Machine-learning estimates, not calculations

We ran estimated r²SCAN+rVV10 on a Pd(110) (Fm3̄m)/CaF₂(111) (Fm3̄m) junction (remark: this method failed a lab check: work of separation) and found that its work of separation is 0.55 J/m².
When an IrGe₄(101̄1) (P3₁21)/TaRu(101) (P4/mmm) junction is calculated with estimated r²SCAN+rVV10, the work of separation is 3.35 J/m².
When a TbHg(111) (Pm3̄m)/BeF₂(101̄0) (P3₁21) junction is calculated with estimated r²SCAN+rVV10 (remark: this method failed a lab check: work of separation), the work of separation is 1.35 J/m².
We ran estimated r²SCAN+rVV10 on a MoP(0001) (P6̄m2)/SiO₂(101̄0) (P3₂21) junction (remark: this method failed a lab check: work of separation) and found that its work of separation is 3.13 J/m².
When Fm-3m ScAs(100) on Pm-3m Ni3Ge(110) is calculated with estimated r²SCAN+rVV10, the work of separation is 2.76 J/m².
When Pm-3m CsCl(100) on Ia-3 Pr2O3(100) is calculated with estimated r²SCAN+rVV10, the work of separation is 0.85 J/m².
When a Nb₃B₂(110) (P4/mbm)/Mo(100) (Im3̄m) junction is calculated with estimated r²SCAN+rVV10, the work of separation is 5.18 J/m².
When a HfRu(111) (Pm3̄m)/Pb(111) (Fm3̄m) junction is calculated with estimated r²SCAN+rVV10, the work of separation is 2.82 J/m².
When a TaP(101) (I4₁md)/ZnSe(110) (F4̄3m) junction is calculated with estimated r²SCAN+rVV10 (remark: this method failed a lab check: work of separation), the work of separation is 1.08 J/m².
We ran estimated r²SCAN+rVV10 on I4/mcm Ni2B(101) on R-3m PdCoO2(0001) and found that its work of separation is 4.83 J/m².
We ran estimated r²SCAN+rVV10 on a Pt₂B(0001) (P6₃/mmc)/Ir₂P(111) (Fm3̄m) junction and found that its work of separation is 3.55 J/m².
We ran estimated r²SCAN+rVV10 on Pm-3n Nb3Sn(111) on P-3m1 CaO2H2(0001) (remark: this method failed a lab check: work of separation) and found that its work of separation is 0.91 J/m².
We ran estimated r²SCAN+rVV10 on a RbGeI₃(110) (Pm3̄m)/SnO₂(100) (P4₂/mnm) junction and found that its work of separation is 0.58 J/m².
When Pnma Pt2Ge3(001) on P63/mmc PtSn(10-10) is calculated with estimated r²SCAN+rVV10, the work of separation is 1.89 J/m².
When Pnnm NiSb2(010) on Pm-3m ZrRu(110) is calculated with estimated r²SCAN+rVV10, the work of separation is 2.49 J/m².
We ran estimated r²SCAN+rVV10 on a TaB(010) (Cmcm)/Ar(111) (Fm3̄m) junction (remark: this method failed a lab check: work of separation) and found that its work of separation is 0.31 J/m².
We ran estimated r²SCAN+rVV10 on a Mg₂V₂O₇(001) (P1̄)/MoS₂(0001) (P6₃/mmc) junction and found that its work of separation is 0.3 J/m².
We ran estimated r²SCAN+rVV10 on a TiB(001) (Pnma)/TbTe(100) (Fm3̄m) junction and found that its work of separation is 2.01 J/m².
We ran estimated r²SCAN+rVV10 on Fd-3m ZnFe2O4(100) on Fm-3m LiF(100) and found that its work of separation is 0.39 J/m².
When a Sm(0001) (P6₃/mmc)/MnPS₃(001) (C2/m) junction is calculated with estimated r²SCAN+rVV10 (remark: this method failed a lab check: work of separation), the work of separation is 2.07 J/m².
When a NdTe(100) (Fm3̄m)/LaRh₂(111) (Fd3̄m) junction is calculated with estimated r²SCAN+rVV10, the work of separation is 1.87 J/m².
We ran estimated r²SCAN+rVV10 on a BiSe₂(100) (C2/m)/OsP₂(101) (Pnnm) junction and found that its work of separation is 1.54 J/m².
We ran estimated r²SCAN+rVV10 on a Nb₄AlC₃(0001) (P6₃/mmc)/Nb₂Se(001) (C2/m) junction and found that its work of separation is 2.55 J/m².
We ran estimated r²SCAN+rVV10 on a C(0001) (P6₃/mmc)/YbHg(110) (Pm3̄m) junction and found that its work of separation is 1.01 J/m².